Surrogate-model predictions

Task: estimate the surrogate HSE06 result for Nb on Hf's site next to W on Hf's site in monoclinic HfO2 (P21/c).
Answer: complex binding energy (energy released on pairing) for Fermi level at the host's own trapped hole's level -0.23 eV